Surrogate-model predictions

4H-SiC (P63mc), complex of the V_Si defect and La occupying one Si site at nearest-neighbour separation; estimated HSE06; pair binding energy (La_Si(-1) + v_Si(-2) → La_Si–v_Si(-3)): 0.57 eV